Machine-learning estimates, not calculations

* o-HfO2 [Pca21, #29], yttrium replacing hafnium neighboring a hafnium monovacancy: surrogate HSE06 binding energy (> 0 is attractive) for (Y(Hf)–V(Hf))′′′′′ from Y(Hf)′ + V(Hf)′′′′ -0.44 eV